According to ML-r2SCAN meta-GGA, LaCuAsP3O12 (P1) has a CBM effective mass of 8.1 m0.

At the ML-r2SCAN+rVV10 level, monoclinic CsLuGeSe3 (P2_1/m, no. 11) shows a CBM effective mass of 0.40 m0.